# Predictions of a model fitted to DFT for known or invented materials

ML-r²SCAN+rVV10 run on Tl2SrI4 in C2/m finished: E_coh (SOC) = 2.60 eV/atom